Surrogate-model predictions

When I4/mcm Ta2Si(101) on Fm-3m BaTe(100) is calculated with ML-estimated r²SCAN+rVV10 (remark: this method failed a lab check: work of separation), the interfacial work of separation is 1.1 J/m².
When P-31m Ta2N(0001) covered by Pm-3m LaB6(111) is calculated with ML-estimated r²SCAN+rVV10, the interfacial work of separation is 4.3 J/m².